# A fitted model's guesses

1. Ge2Pd6SiB in R-3m: ML-r2SCAN lowest principal unscreened plasma frequency 3.59 eV
2. Ba2Au2Ga in C2/m: ML-r2SCAN lowest principal unscreened plasma frequency 1.90 eV